ML estimates (not first-principles results)

Q: What does ML-r²SCAN+rVV10 give for RbTe4O2 (P1)?
A: The direction-averaged phonon thermal conductivity of the isotopically pure crystal at 300 K from the Boltzmann transport equation with r2SCAN is 0.41 W m⁻¹ K⁻¹.

Q: What does ML-r²SCAN+rVV10 give for Cd2MgO3 (Cmc2_1) (temperature: 300)?
A: The direction-averaged phonon thermal conductivity of the isotopically pure crystal at 300 K from the Boltzmann transport equation with r2SCAN is 8.7 W m⁻¹ K⁻¹.

Task: estimate the ML-r²SCAN+U result for trinickel bis(orthophosphate) (Cmce) (at 300 K).
Answer: lattice thermal conductivity without isotope scattering 12.5 W m⁻¹ K⁻¹

Q: What does ML-r²SCAN give for MgBe3Ge4S8Cl8 (Cc) (temperature: 300)?
A: The direction-averaged phonon thermal conductivity of the isotopically pure crystal at 300 K from the Boltzmann transport equation with r2SCAN is 0.60 W m⁻¹ K⁻¹.

Q: What does ML-r²SCAN give for AlMg2SbN4 (Pmn2_1) (at 300 K)?
A: The lattice thermal conductivity without isotope scattering is 63 W m⁻¹ K⁻¹.

Task: estimate the ML-r²SCAN+U result for Co3V4Ti2O13 (C2/m) (at 300 K).
Answer: lattice thermal conductivity without isotope scattering 11.0 W m⁻¹ K⁻¹

Q: What does ML-r²SCAN give for Dy2NiS2O14Te2 (P222_1) (at 300 K)?
A: The lattice thermal conductivity without isotope scattering is 1.29 W m⁻¹ K⁻¹.

Q: What does ML-r²SCAN give for C15H16N4O4 (C2221) (at 300 K)?
A: The lattice thermal conductivity without isotope scattering is 1.33 W m⁻¹ K⁻¹.

Q: What does ML-r²SCAN give for Zn3HgTe4 (P-43m) (at 300 K)?
A: The lattice thermal conductivity without isotope scattering is 3.18 W m⁻¹ K⁻¹.

Task: estimate the ML-r²SCAN+rVV10 result for Ga4GeSe3S (P1) (temperature: 300).
Answer: direction-averaged phonon thermal conductivity of the isotopically pure crystal at 300 K from the Boltzmann transport equation with r2SCAN 9.9 W m⁻¹ K⁻¹

Task: estimate the ML-r²SCAN result for Mo4VNb3O22 (Fmm2) (temperature: 300).
Answer: direction-averaged phonon thermal conductivity of the isotopically pure crystal at 300 K from the Boltzmann transport equation with r2SCAN 2.34 W m⁻¹ K⁻¹

Task: estimate the ML-r²SCAN result for OsSr2H6 (Fm-3m).
Answer: direction-averaged phonon thermal conductivity of the isotopically pure crystal at 300 K from the Boltzmann transport equation with r2SCAN 14.2 W m⁻¹ K⁻¹

Q: What does ML-r²SCAN give for HgBeLi12Te5S3 (R-3)?
A: The direction-averaged phonon thermal conductivity of the isotopically pure crystal at 300 K from the Boltzmann transport equation with r2SCAN is 1.08 W m⁻¹ K⁻¹.

Q: What does ML-r²SCAN+rVV10 give for BaSr2Gd6Se8S4 (P-1) (at 300 K)?
A: The lattice thermal conductivity without isotope scattering is 2.12 W m⁻¹ K⁻¹.

Q: What does ML-r²SCAN give for Zn3Mg2SeTe4 (I-4m2) (at 300 K)?
A: The lattice thermal conductivity without isotope scattering is 9.8 W m⁻¹ K⁻¹.

Q: What does ML-r²SCAN give for HfIn2MgO6 (R3) (at 300 K)?
A: The lattice thermal conductivity without isotope scattering is 8.9 W m⁻¹ K⁻¹.